K3AgNi2F9 (C2/m, No. 12); ML-r2SCAN+U; density-of-states mass of conduction electrons: 4.2 m0
RbSi2(PO4)3 (R3, No. 146); ML-r2SCAN meta-GGA; density-of-states mass of conduction electrons: 0.51 m0
BiSc3O6 (P2/c, No. 13); ML-r2SCAN meta-GGA; density-of-states mass of conduction electrons: 2.29 m0
V4SiO6 (Pnma, No. 62); ML-r2SCAN meta-GGA; density-of-states mass of conduction electrons: 0.76 m0
C12H30N2O7 (R3); ML-r2SCAN+rVV10; density-of-states mass of conduction electrons: 6.2 m0
Ge8H7BrO3 (C2/c, No. 15); ML-r2SCAN+rVV10; density-of-states mass of conduction electrons: 1.64 m0
RhIrBr6 (C2); ML-r2SCAN+rVV10; density-of-states mass of conduction electrons: 4.2 m0
KBaBO3 (P6_3/mmc, No. 194); ML-r2SCAN meta-GGA; density-of-states mass of conduction electrons: 0.55 m0
MgPdF5 (C2/c, No. 15); ML-r2SCAN meta-GGA; density-of-states mass of conduction electrons: 5.2 m0
TiV6CoMoO17 (P1, No. 1); ML-r2SCAN+U; density-of-states mass of conduction electrons: 4.5 m0
CsKLiI3 (Cmcm); ML-r2SCAN+rVV10; density-of-states mass of conduction electrons: 0.34 m0
Ga6GeTe10 (P63/mmc); ML-r2SCAN+rVV10; density-of-states mass of conduction electrons: 1.03 m0